ML-HSE06 predicts that a Ru dopant on a Mg site in yttrium magnesium aluminum selenide YMgAlSe4 (space group #74) (remark: further charges may be stable) has a (0/1+) thermodynamic transition level above the valence band edge of 0.7 eV.
ML-r²SCAN+rVV10 with HSE06 band edges gives Cr on Zr's site in ZrOsBe4 (space group F-43m) (remark: further charges may be stable) a (0/1+) thermodynamic transition level above the valence band edge of 0.1 eV.
ML-r2SCAN predicts that the amorphous HfO2–Hf3Ru interface (remark: a learned potential made the glass) has an unrelaxed interfacial separation energy per unit area of 3.7 J m-2.
ML-r2SCAN predicts that the (110) surface of Ca2LaTa2Sb3O16 (space group P-1) has an ionization potential of 6.6 eV.
ML-HSE06 predicts that RbKCo2Br8 (space group Imm2) has a high-frequency dielectric constant of 3.6.
ML-r2SCAN gives NaNpO2(SeO3) (space group R-3c) an effective hole mass of 21 m_e.
ML-r²SCAN with HSE06 band edges predicts that ZnO(10-10) covered by YIr2 (remark: this method failed a lab check) has an n-type barrier height of -0.2 eV.
ML-r²SCAN+rVV10 with HSE06 band edges gives the Ru(11-20)/1L phosphorene contact (remark: this method failed a lab check) an n-type barrier height of 0.7 eV.
ML-HSE06 gives YF4P12 (space group #204) a predicted E_gap of 0.1 eV.
ML-r²SCAN+U predicts that the cobalt ruthenium oxide Co7Ru2O12 (space group #15) has a me* of 8 m_e.
an ML model of a learned potential gives non-crystalline silicon yttrium magnesium oxide (Si0.63Y0.28Mg0.09O1.77) a density of 3.2 g/cc.
ML-HSE06, on the structure from r²SCAN+U predicts that Cs2MnP2O7 (space group #13) has a high-frequency dielectric constant of 2.5.
ML-r²SCAN+rVV10 predicts that Pb(001) deposited on TaN(001) (rock salt structure) (remark: this method failed a lab check) has a separation work of 1.2 J m-2.
ML-r²SCAN+rVV10 gives the Hf(0001)/1L α-In2Se3 (tetrahedral In down) contact an unrelaxed separation energy per unit area of 5.6 J m-2.
ML-HSE06 predicts that BiSr4O(BO3)3 (space group #8) has a high-frequency dielectric constant of 3.1.
ML-r2SCAN gives a dilute W solute in titanium (space group #213) a solution energy E_sol (elemental solute reference) of 0.5 eV.